# Values estimated by a neural network

With ML-r2SCAN shifted to the HSE06 gap with spin–orbit coupling, we obtain for Ra₂AcLuScNbO₉ (P2₁/c) a double refraction at long wavelengths of 0.0114.
Calculations on zinc indium nitride (Zn₃In₂N₄) (C2/c) with ML-r2SCAN shifted to the HSE06 gap yield a double refraction at long wavelengths of 0.121.
With ML-r2SCAN shifted to the HSE06 gap, we obtain for lithium calcium palladium oxide (Li₂CaPd₂O₆) (C2/m) a double refraction at long wavelengths of 0.28.
With ML-r2SCAN+rVV10 shifted to the HSE06 gap, we obtain for C₁₂H₁₆Cr₆Se₂₀Ca (P-1) a double refraction at long wavelengths of 0.232.
With ML-r2SCAN+U shifted to the HSE06 gap, we obtain for Na₂Ni(NbO₄)F (P2₁/c) a double refraction at long wavelengths of 0.065.
Calculations on platinum tin telluride (PtSnTe) (Pca2₁) with ML-r2SCAN shifted to the HSE06 gap yield a double refraction at long wavelengths of 0.076.
With ML-r2SCAN+U shifted to the HSE06 gap, we obtain for barium europium tungsten fluoride (BaEuW₂F₁₂) (C2/c) a double refraction at long wavelengths of 0.186.
Calculations on Sr7Sn2Cl2O10 (P21/c) with ML-r2SCAN shifted to the HSE06 gap yield a double refraction at long wavelengths of 0.0146.
With ML-r2SCAN+rVV10 shifted to the HSE06 gap, we obtain for Si11H10MoNO4Pt (P-1) a double refraction at long wavelengths of 0.172.
With ML-r2SCAN shifted to the HSE06 gap, we obtain for Ra₃Sr₃Mg₂Nb₄O₁₈ (P-1) a double refraction at long wavelengths of 0.028.
Calculations on LiAg(BF₄)₂ (P-3m1) with ML-r2SCAN shifted to the HSE06 gap yield a double refraction at long wavelengths of 0.0040.
With ML-r2SCAN shifted to the HSE06 gap, we obtain for calcium actinium tantalum nitride (CaAc₂Ta₂N₆) (I4/mmm) a double refraction at long wavelengths of 0.263.
Calculations on KRb₂Si₃F₁₅ (Pnma) with ML-r2SCAN shifted to the HSE06 gap yield a double refraction at long wavelengths of 0.0025.
Calculations on Cu7Ce6O19 (P-1) with ML-r2SCAN+U shifted to the HSE06 gap yield a double refraction at long wavelengths of 0.231.
Calculations on KVHTe₂O₇ (P2₁/m) with ML-r2SCAN+U shifted to the HSE06 gap yield a double refraction at long wavelengths of 0.144.
Calculations on Al₄C₂SeTe (I-4) with ML-r2SCAN shifted to the HSE06 gap yield a double refraction at long wavelengths of 0.041.
Calculations on La2SbH2I (P-3m1) with ML-r2SCAN shifted to the HSE06 gap yield a double refraction at long wavelengths of 0.078.
With ML-r2SCAN shifted to the HSE06 gap with spin–orbit coupling, we obtain for cesium zirconium selenide (Cs₂ZrSe₃) (Cmcm) a double refraction at long wavelengths of 0.239.
With ML-r2SCAN+rVV10 shifted to the HSE06 gap, we obtain for yttrium magnesium scandium sulfide (YMgScS₄) (Imma) a double refraction at long wavelengths of 0.029.
Calculations on europium bromide (EuBr₂) (P2₁/c) with ML-r2SCAN+rVV10 shifted to the HSE06 gap yield a double refraction at long wavelengths of 0.0239.
With ML-r2SCAN+U shifted to the HSE06 gap, we obtain for nickel manganese oxide (Ni₁₁Mn₃O₁₆) (C2/m) a double refraction at long wavelengths of 0.085.
With ML-r2SCAN shifted to the HSE06 gap, we obtain for lead oxide (Pb₂O₃) (Pnma) a double refraction at long wavelengths of 0.126.
With ML-r2SCAN shifted to the HSE06 gap, we obtain for K₃Ac(PO₄)₂ (P-3m1) a double refraction at long wavelengths of 0.0125.
Calculations on Sn₂H₁₀WN₂O₁₀S₂ (C2/c) with ML-r2SCAN+U+rVV10 shifted to the HSE06 gap yield a double refraction at long wavelengths of 0.059.
Calculations on KGaSiO₄ (I-4) with ML-r2SCAN shifted to the HSE06 gap yield a double refraction at long wavelengths of 0.0087.
With ML-r2SCAN shifted to the HSE06 gap, we obtain for Na₆Be₂ZnSi₃Te₁₂ (I-4) a double refraction at long wavelengths of 0.075.
With ML-r2SCAN+rVV10 shifted to the HSE06 gap, we obtain for Rb₄V₄Ga₂PbO₁₃ (C2/c) a double refraction at long wavelengths of 0.089.
With ML-r2SCAN+rVV10 shifted to the HSE06 gap, we obtain for BeCdSe2 (P-4m2) a double refraction at long wavelengths of 0.052.
With ML-r2SCAN+U shifted to the HSE06 gap, we obtain for Ca₂CrAsO₆ (P2₁/c) a double refraction at long wavelengths of 0.0128.
With ML-r2SCAN shifted to the HSE06 gap with spin–orbit coupling, we obtain for yttrium zinc oxide (Y₂Zn₂O₅) (C2/c) a double refraction at long wavelengths of 0.045.
Calculations on calcium tantalum fluoride (CaTaF₇) (R3) with ML-r2SCAN shifted to the HSE06 gap yield a double refraction at long wavelengths of 0.0102.
With ML-r2SCAN+rVV10 shifted to the HSE06 gap, we obtain for rubidium silver zirconium sulfide (Rb₂Ag₂ZrS₄) (C222) a double refraction at long wavelengths of 0.048.